Values estimated by a neural network for real and hypothetical materials (not first-principles results).

Q: What does ML-r²SCAN give for Li₂Na₄Si₆O₁₅ (No. 70)?
A: The cohesion energy calculated with SO coupling is 5.67 eV per atom.

Task: estimate the ML-r²SCAN result for AuC₁₂F₂₃ (No. 1).
Answer: c-axis hole effective mass 9.2 m₀

Q: What does ML-r²SCAN give for Ca2Pt4AgSi3 (P-4m2)?
A: The lowest plasmon energy ħω_pl is 15.3 eV.

Task: estimate the ML-r²SCAN result for Ba2La2Mg2Ni3Pd3 (P63mc).
Answer: CIELAB lightness 77.5

Task: estimate the ML-r²SCAN result for Pd₂Y₄O (No. 11).
Answer: spectral reflectance R(λ) at 450 nm 34.3 %

Task: estimate the ML-r²SCAN result for AgPt₂Sc₄ (No. 166).
Answer: minimum plasma frequency 3.01 eV

Q: What does ML-r²SCAN give for SrCd2RuO5 (Immm)?
A: The maximum Drude plasma frequency is 1.83 eV.

Task: estimate the ML-r2SCAN+rVV10, against HSE06's band edges result for an interstitial H atom (Hᵢ) in CdMgTe₂ (No. 6).
Answer: deepest defect level measured from the nearest band edge 0.98 eV

Q: What does ML-r2SCAN+rVV10 give for InGa7Sb8 (Pmn21)?
A: The modulus of elasticity in tension is 80 GPa.

Q: What does ML-r2SCAN + spin-orbit coupling give for BaLa2GeF4 (Cmcm)?
A: The linear-in-k valence-band spin-splitting parameter is 0.0000 eV Å.

Q: What does ML-r²SCAN give for Cu3Ga3Al (P3m1)?
A: The smallest eigenvalue of the unscreened plasma frequency tensor is 6.02 eV.

Q: What does ML-r2SCAN+U shifted to the HSE06 gap give for Zr₂CrO₆ (No. 136)?
A: The real part of the refractive index at 589 nm with the electric field perpendicular to c is 2.67.

Q: What does ML-r2SCAN+rVV10 give for the (100) surface of ZnSc2Se4 (Fd-3m)?
A: The occupied surface-state energy referenced to the valence band top is 0.192 eV.

Task: estimate the ML-r²SCAN result for Ca10(PO4)6Se (P-3) (at 300 K).
Answer: polycrystalline lattice thermal conductivity (100 nm grain size) 1.18 W/(m·K)

Task: estimate the ML-HSE06 result for a neutral O vacancy in CsSbTeO6 (P312).
Answer: vacancy-induced Δμ_tot 0.002 μ_B

Q: What does ML-r²SCAN give for Al₃Au₂Sc (No. 191)?
A: The DOS at EF with SOC is 0.275 per eV per atom.

Q: What does ML-r²SCAN give for AuGa (No. 156)?
A: The interband part of Im ε(ω) at a photon energy of 1 eV is 43.3.

Q: What does ML-r2SCAN+rVV10 give for AlInAs₂(001) [zincblende (100)]/SrZn₂As₂(0001)?
A: The interface dipole barrier is -0.17 eV.

Q: What does ML-r²SCAN give for trirutile WTaLiO₆?
A: The Fröhlich electron-phonon coupling parameter for holes is 4.6.

Task: estimate the ML-r²SCAN result for TiSb₃ (No. 139).
Answer: modulus of hydrostatic compression 73 GPa

Q: What does ML-HSE06 give for Rh₄InY₃O₁₂ (No. 146)?
A: The optical refractive index is 2.48.

Task: estimate the ML-r²SCAN result for Ga₂Ag₂Rh₃ (No. 71).
Answer: interband part of Im ε(ω) at a photon energy of 1.5 eV 23.0

Task: estimate the ML-r²SCAN result for InTi₂TaCa₂Sr₂ (No. 156).
Answer: interband part of Im ε(ω) at a photon energy of 1.5 eV 18.8

Task: estimate the ML-HSE06 result for AlScTe₃ (No. 36).
Answer: optical refractive index 2.79